This document contains no calculations or measurements, only machine-learned estimates of what each named method would give. Some random noise has been added.

The ML-predicted HSE06 data give the pair binding energy for the 1NN complex of one Br atom in place of a host O atom with one Fe atom in an interstitial position in ZnO (P63mc) (remark: all defects neutral) as -0.6 eV.
We consider Pd(111) on C-ended tungsten carbide-type WC(0001) with Zr at an areal density of 3.4 nm^-2 where the two meet (remark: this method has passed no lab check, and failed one on pairs that react), for which the ML-predicted r2SCAN+rVV10 interfacial work of separation is 3.0 J/m².
The value we adopt for the ML-predicted HSE06 defect-pair binding energy (all species neutral, positive for attraction) of an interstitial Co atom and Y at a site normally held by Ge on neighbouring sites in germanium is 1.9 eV.
Method: ML-predicted r2SCAN+rVV10; property: work of separation after relaxation; structure: an overlayer of Al(111) on TiSi2(010) (C49 structure) with Al at a dose of 8.0e14 cm^-2 at the buried interface (remark: this method has passed no lab check, and failed one on pairs that react); value: about 2.1 J/m2.
Note that the ML-predicted r2SCAN dopant segregation energy for TiIr on Ge(001) with an interstitial Co atom at the interface (remark: an idealized interface) is about -1.10 eV.
The short answer is that the ML-predicted r2SCAN segregation energy for P substituting for Si at the interface of Si(001) with an overlayer of TiSe (remark: an idealized interface) is -1.7 eV.
Entry for a single Nb interstitial attached to the dopant-decorated vacancy Sb3V in germanium (remark: all defects neutral): ML-predicted HSE06 interstitial trapping energy = 1.96 eV.
The value we adopt for the ML-predicted HSE06 binding energy (energy released when two neutral defects form a neutral pair) of N at a site normally held by O directly beside the Mn interstitial in hexagonal La2O3 is 3.63 eV.
For a system consisting of Be on the Ge sublattice in the first coordination shell of a single W interstitial in SiGe, ordered as zinc blende (the real alloy is random), the ML-predicted HSE06 neutral-pair binding energy is 1.7 eV.
Evaluating the defect-pair binding energy for interstitial S adjacent to Cu substituting for Ge in SiGe (F-43m) (remark: all defects neutral) with ML-predicted HSE06 gives 1.49 eV.
This section concerns the product of a single Ru interstitial falling into the V_Zn defect in zinc-blende ZnTe, whose binding energy (cost of moving the two defects far apart, all species neutral) in ML-predicted HSE06 is 3.3 eV.
System: a layer of Rh(111) on a substrate of BeAl2O4(100) (olivine structure) with an amount of H equivalent to 0.27 ML sandwiched between them (remark: this method failed a lab check: a work of adhesion's change between two substrates); functional: ML-predicted r2SCAN+rVV10; relaxed work of adhesion: 1.54 J/m².
The ML-predicted HSE06 pair binding energy for SrTiO3 (I4/mcm) in which a single Sr vacancy has captured the Na_i defect (remark: all defects neutral) is 5.8 eV.
Next is the nearest-neighbour pair of the Nb interstitial and Te substituting for O in rutile SnO2 (remark: all defects neutral), where ML-predicted HSE06 puts the pairwise binding energy at 0.2 eV.
Here the total vacancy-dopant binding energy for a vacancy decorated with one N and three C on adjacent substitutional sites in Ge (remark: all defects neutral) is given by ML-predicted HSE06 as 2.9 eV.
For C54-type TiSi2(111) coated with Sb(0001), with 4.5 atoms of H per square nanometre at the boundary (remark: not checked against measurements), ML-predicted r2SCAN gives the relaxed work of separation (cost per unit area of detaching the film, with the impurity on the more favourable face) as about 0.12 J/m².
The ML-predicted HSE06 result for the defect-defect binding energy of the first-neighbour pair formed by the Se_Ge substitutional defect and the Zn-on-Ge substitution in germanium (remark: all defects neutral) is 1.9 eV.
In the ML-predicted r2SCAN description of a single Sc interstitial where TiGe2 (C54) meets Si(111) (remark: an idealized interface), the dopant segregation energy (best interface site relative to the semiconductor interior, negative if the interface is preferred) is -2.2 eV.
